formula  symmetry  functional  result
Ge(111) (Fd-3m)/CaCrO4(110) (I4_1/amd) stack  -  ML-r2SCAN+rVV10 with HSE06 band edges  valence offset (film less substrate) 3.2 eV
Ge2 Mo1 O7  P2_1/c  ML-HSE06  formation energy -1.7 eV per atom
P4 Zr5 (100) surface  I4/m  ML-r2SCAN  work function 3.8 eV
O18 Sr1 V13  P1  ML-r2SCAN+U  mean electron effective mass 16 electron masses